These calculated values have been blurred a little, so none is exact

Crystal & Case & Functional & Energy of the +2/0 transition below the conduction band bottom [eV] \\
\hline
monoclinic HfO2 & complex of the Si_Hf substitutional defect and the O vacancy at nearest-neighbour separation & approximate HSE06 & 1.91 \\